Al₄SiO₈ (space group No. 12), fluorine substitutional on oxygen (FO)
functional: ML-HSE06
remark: further charges may be stable
transition level above valence band (+1/0): 5.93 eV

intermetallic CsPbBi(021) (space group No. 62)
functional: ML-r2SCAN
ionization energy: 3.17 eV

Bi₄WSi₅O₁₈ (space group No. 6)
functional: ML-r2SCAN+U
formation energy: -2.36 eV/atom

PbHf₀.₂₅Ti₀.₇₅O₃/PbHfO₃ heterojunction grown on KNbO₃(001)
functional: an ML model of a dielectric-dependent hybrid + SOC
remark: this method failed a lab check
electron barrier from the first layer into the second: 0.41 eV

monolayer MoTe2 on HfTe2
functional: ML-r2SCAN+rVV10 with HSE06 band edges
remark: this method failed a lab check
electron barrier: 1.10 eV

MoRh2Zn2 (space group Cmmm)
functional: ML-r2SCAN
plasma frequency: 5.71 eV

In0.9375Ga0.0625As/In0.6875Al0.3125As0.125P0.875 on InP(110)
functional: ML-HSE06 + SOC
remark: this method failed a lab check
electron barrier from the first layer into the second: 0.64 eV

ScAg on top of GaN(101̄0)
functional: ML-r2SCAN with HSE06 band edges
remark: this method failed a lab check
electron barrier: 0.61 eV